Rough figures, taken from calculations and perturbed at random

Formula & Symmetry & Case & Method & Remark & Transition level (0/+2) above E$_v$ [eV] \\
\hline
HfO2 & Pca21 & Mg on Hf's site next to N on O's site & approximate HSE & the host may rearrange around Mg_Hf–N_O(0) & 2.14 \\